Machine-learning estimates, not calculations

Within ML-estimated HSE06, migration of the iron interstitial in HfO$_2$ (#14) (monoclinic, q=+2) is found to have a migration barrier of 3.38 eV.